Output of a DFT surrogate for real and hypothetical materials (not simulated directly):

ML-DFT (r2SCAN) predicts that orthorhombic Ir<sub>6</sub>Ta<sub>5</sub>Mg (space group Immm) has a K/μ of 2.41.

ML-DFT (r2SCAN) gives orthorhombic Ag<sub>2</sub>SnGeS<sub>4</sub> (space group I222) a K/μ of 3.21.

ML-DFT (r2SCAN) gives rhombohedral Al<sub>9</sub>Cu<sub>8</sub>Ge<sub>3</sub>PdRh<sub>3</sub> (space group R3m) a K/μ of 2.77.

ML-r2SCAN+U predicts that Ce2W2O7 (space group Fd-3m) has a K/μ of 2.22.

ML-DFT (r2SCAN) gives monoclinic Sn<sub>4</sub>W<sub>2</sub>Ca<sub>3</sub> (space group C2/m) a K/μ of 1.83.

ML-r2SCAN+rVV10 predicts that IrOF (space group R3m) has a K/μ of 2.02.

ML-DFT (r2SCAN) gives orthorhombic NdPrO<sub>3</sub> (space group Imma) a K/μ of 2.72.

ML-r2SCAN+rVV10 gives orthorhombic ThNd<sub>2</sub>As<sub>3</sub> (space group Immm) a K/μ of 1.65.

ML-DFT (r2SCAN) predicts that orthorhombic Sr<sub>6</sub>F<sub>5</sub>Sn (space group Cmmm) has a K/μ of 1.75.

ML-DFT (r2SCAN) predicts that tetragonal Au<sub>2</sub>V<sub>5</sub>Ta (space group P-4m2) has a K/μ of 1.89.

ML-DFT (r2SCAN) predicts that BPd4 (space group I4/m) has a K/μ of 4.27.

ML-r2SCAN+rVV10 gives tetragonal ordered Hg<sub>0.5</sub>Cd<sub>0.5</sub>S (space group P-4m2) a K/μ of 4.34.

ML-DFT (r2SCAN) gives Ca3Ga2Ge3 (space group Pnma) a K/μ of 1.42.

ML-r2SCAN+rVV10 predicts that Sb2MgSiTe2S2 (space group C2) has a K/μ of 2.10.

ML-DFT (r2SCAN) predicts that trigonal Ga<sub>2</sub>ZnIr<sub>2</sub> (space group P-3m1) has a K/μ of 3.42.

ML-DFT (r2SCAN) gives hexagonal Sn<sub>6</sub>Pt<sub>4</sub>Sr (space group P-6m2) a K/μ of 3.81.